melt-quenched amorphous P11.5B8.8Si7.5Al6.1O66.1 by ML-r2SCAN+rVV10 (remark: a learned potential made the glass) → E 52.5 GPa
amorphous Zr44Co35Ta21 by ML-DFT-r2SCAN (remark: a learned potential made the glass; the modulus is about 15% above a fully relaxed glass's) → E 93 GPa
melt-quenched amorphous CoNiSiH (atomic ratio Co:Ni:Si:H = 40:23:22:15, 2.214 g/cc) by ML-r2SCAN+rVV10 (remark: a learned potential made the glass) → E 165 GPa
melt-quenched amorphous W16.3Bi7Ti5.8O70.9 by ML-r2SCAN+rVV10 (remark: a learned potential made the glass) → E 44.6 GPa